ML-r²SCAN gives Al2Ag3Zn in P4/mmm an ωp of 7.44 eV.
ML-r²SCAN gives W3V2 in I4/mmm an ωp of 6.70 eV.
ML-r²SCAN+rVV10 predicts that Bi6Sn3Ag2Sb in P-4m2 has an ωp of 4.52 eV.
ML-r²SCAN gives IrLa2P in Pm an ωp of 1.15 eV.
ML-r²SCAN predicts that Ni2ZrMg in Fm-3m has an ωp of 5.28 eV.
ML-r²SCAN predicts that NiGa2Si3 in P-31m has an ωp of 6.02 eV.
ML-r²SCAN predicts that Rh5Ta4Mg in P4/mmm has an ωp of 5.90 eV.
ML-r²SCAN predicts that Co2Fe2GaGe in C2/m has an ωp of 4.83 eV.
ML-r²SCAN predicts that GaPd4Sr2Ge3 in P-4m2 has an ωp of 4.77 eV.
ML-r²SCAN predicts that Y2Ni9Pd4Pt3 in P-1 has an ωp of 3.27 eV.
ML-r²SCAN gives Sn2Cu5InMg5Sm in P1 a Drude plasma frequency calculated with r2SCAN of 4.01 eV.
ML-r²SCAN+rVV10 predicts that AuScTe3 in P-4 has an ωp of 1.60 eV.
ML-r²SCAN predicts that Au2Pt2Pd2AgMn in P4/mmm has an ωp of 5.38 eV.
ML-r²SCAN gives ZnRhNiW in I-4m2 an ωp of 3.57 eV.
ML-r²SCAN predicts that Ti3Ir3Al2 in R-3m has an ωp of 2.41 eV.
ML-r²SCAN gives InSc6Mg in P4/mmm an ωp of 2.14 eV.
ML-r²SCAN predicts that Au10PdNiCu4 in R3m has an ωp of 6.07 eV.
ML-r²SCAN predicts that RuAu4V5 in P4/mmm has an ωp of 3.44 eV.
ML-r²SCAN predicts that Pd3Nb in P63/mmc has an ωp of 3.63 eV.
ML-r²SCAN gives Pt3Sc4 in R-3m an ωp of 3.19 eV.
ML-r²SCAN predicts that AgCo2Zn3Mn15 in Cmcm has an ωp of 2.46 eV.
ML-r²SCAN gives ordered AuIn0.8Al0.2 in P1 an ωp of 5.88 eV.
ML-r²SCAN predicts that AuRh2Y2 in Immm has an ωp of 3.92 eV.
ML-r²SCAN gives CuNiSi2 in P-42m an ωp of 6.12 eV.